Surrogate-model predictions

At the estimated HSE06 level, a substitutional gold impurity at the carbon site next to a substitutional phosphorus impurity at the silicon site in 4H-CSi in P6₃mc, no. 186 shows a binding energy E_b for neutral pair from neutral constituents (> 0 is attractive) of 3.14 eV.
At the ML-predicted HSE06 level, Cd on Zn's site next to Ta on Zn's site in ZnTe in F-43m shows a binding energy E_b for (Cd_Zn–Ta_Zn)⁻¹ from Cd_Zn⁰ + Ta_Zn⁻¹ (> 0 is attractive) of 0.07 eV.
At the ML-predicted r2SCAN level, interstitial hafnium diffusion in Si (2+ charge state) shows a migration barrier of 1.95 eV.
At the surrogate HSE06 level, a substitutional oxygen impurity at the nitrogen site next to a substitutional zirconium impurity at the aluminum site in AlN shows a binding energy E_b for Fermi level in the middle of the gap (> 0 is attractive) of -0.6 eV.
According to estimated HSE06, an interstitial iron atom next to an interstitial nitrogen atom in c-In₂O₃ has a binding energy E_b for neutral pair from neutral constituents (> 0 is attractive) of 1.49 eV.
According to estimated HSE06, S on O's site next to interstitial Ni in HfO2 in Pca21 (remark: shallow levels aren't counted) has a triple acceptor level (-3/-2) above E_v of 5.95 eV.
According to surrogate HSE06, interstitial hafnium diffusion in θ-Al₂O₃ in C2/m, no. 12 (1+ charge state) has a migration barrier of 1.58 eV.
According to ML-HSE06, a nitrogen monovacancy next to a nitrogen monovacancy in GaN (remark: shallow levels aren't counted) has a transition level (+2/+4) below E_c of 3.1 eV.